Surrogate-model predictions for materials that may not exist

a Ru3Hf gate electrode on SiO2 was studied in ML-r²SCAN (remark: a learned potential made the glass), where its unrelaxed W_sep equals 1.58 J/m2.
Within ML-r²SCAN, LiGaSn2F12 (P-1) is found to have a clamped-ion permittivity ε∞ computed with the r2SCAN functional of 2.18.
Within ML-r²SCAN, KSb(SO4)2 (P2_1/c) is found to have a predicted electronic band gap of 4.99 eV.
Ra9AlIn9Se6O18 (C2) was studied in ML-HSE, where its predicted electronic band gap equals 2.40 eV.
the Ta2AgTe4 homobilayer was studied in ML-r2SCAN+rVV10 (remark: this method failed a lab check), where its separation work equals 0.422 J/m2.
SnSe (tin(II) selenide) (Pnma) was studied in ML-r2SCAN+rVV10, where its isotope-pure κph at T = 300 K, averaged over directions (BTE, r2SCAN) equals 1.92 W/(m·K).
Within ML-r²SCAN, a (1 1 1)-oriented surface of MgZrScGe (Cmcm) is found to have a DFT-r2SCAN CO adsorption energy of -2.92 eV.
A (1 0 1)-oriented surface of MnYCuSe3 (Pnma) (from the bulk band edges) was studied in ML-HSE, where its E_vac − E_VBM equals 5.96 eV.
Within ML-HSE06 + spin-orbit coupling, In0.375Ga0.625As/In0.9375Ga0.0625As0.9375Sb0.0625, strained to In0.375Ga0.625As (001) (remark: this method failed a lab check) is found to have a conduction band step from In0.375Ga0.625As to In0.9375Ga0.0625As0.9375Sb0.0625 of -0.22 eV.
Sc3Ta3Mn8Fe6Ru4 (Pmn21) was studied in ML-r²SCAN, where its bulk modulus B equals 134 GPa.
Sc4NiO7 (C2/m) was studied in ML-r²SCAN, where its effective mass of a hole (m*h) equals 3.5 m_0.
crystalline LuTaC2 on amorphous HfSiO4 with 7 O/nm² between them was studied in ML-r²SCAN (remark: a learned potential made the glass; this method failed a lab check), where its effective work function equals 3.95 eV.
Within ML-r²SCAN, paired Sc-on-Sr and Sr-on-Sc antisites in Sr3Sc(BO3)3 (R-3) (charge: 0) is found to have a ΔE for site exchange of a nearby atom pair of 1.77 eV.
Within ML-r2SCAN+rVV10, amorphous Zn0.55Al0.45Ox (remark: a learned potential made the glass) is found to have a mass density ρm of 4.26 g/cm^3.
Within ML-r2SCAN+rVV10, a (20-21)-oriented surface of La3FeAlS7 (P6_3) is found to have an E_vac − E_VBM of 4.56 eV.
a film of cubic TiN (100) on rhombohedral BaTiF6 (11-20) was studied in ML-r2SCAN+rVV10 with HSE06 band edges (remark: this method failed a lab check), where its n-type SBH equals 0.49 eV.
Within ML-r²SCAN, a (10-14)-oriented surface of Cs2RbRh3O3 (R-3m) (from the bulk band edges) is found to have an E_vac − E_VBM of 2.56 eV.
Within ML-r²SCAN, largely disordered InTa on amorphous ZrO2 with 7 O/nm² between them (remark: a learned potential made the glass; this method failed a lab check) is found to have an effective work function of 4.15 eV.
Within ML-r2SCAN with HSE06 band edges, ScCu2Ga on CdS(000-1) (remark: this method failed a lab check) is found to have an n-type SBH of 0.15 eV.
Mg2Be2Zn3SnSe8 (I-4) (temperature: 300) was studied in ML-r²SCAN, where its isotope-pure κph at T = 300 K, averaged over directions (BTE, r2SCAN) equals 3.6 W/(m·K).
Within ML-r2SCAN+rVV10, Rb9TaCI3O7 (P1) is found to have a me* of 0.98 m_0.
monolayer BiOBr on Sb(01-12) was studied in ML-r2SCAN+rVV10 with HSE06 band edges (remark: this method failed a lab check), where its n-type SBH equals -0.29 eV.
P-421m AgYTe2(101) on P-3m1 Pr2O3(01-11) was studied in ML-r2SCAN+rVV10 (remark: this method failed a lab check), where its interface separation energy equals 0.90 J/m2.
Within ML-r2SCAN+rVV10, hexagonal BN (0001) on tetragonal AlGaAs2 (100) [zincblende (110)], coincidence cell 2 (remark: this method failed a lab check) is found to have an interface separation energy of 0.25 J/m2.
ZnInCrSe4 (Imma) (temperature: 300) was studied in ML-r²SCAN, where its isotope-pure κph at T = 300 K, averaged over directions (BTE, r2SCAN) equals 5.4 W/(m·K).
TiSi2 (001) [Cmcm] on α-Ti3AlC2 (0001) was studied in ML-r2SCAN+rVV10 (remark: this method failed a lab check), where its interface separation energy equals 4.16 J/m2.
Within ML-HSE, KPb2YCl8 (P1) is found to have a predicted electronic band gap of 4.92 eV.
Within ML-r2SCAN+rVV10 with HSE06 band edges, the BeAl2O4 (100)/Fe (110) interface is found to have an n-type SBH of 4.70 eV.
Within ML-r²SCAN, YSb deposited on AlGaAs2 (001) is found to have an interface energy per unit area of 0.33 J/m2.
Sn5NiGa4 (P4/mmm) was studied in ML-r²SCAN, where its bulk modulus B equals 62 GPa.
AgSc2O2(PO4) (Pna2_1) was studied in ML-r2SCAN+rVV10, where its bulk modulus B equals 127 GPa.
Within ML-r2SCAN and r2SCAN+rVV10, Ca3Sb2Te2S4 (R-3m) is found to have a static εr of 39.5.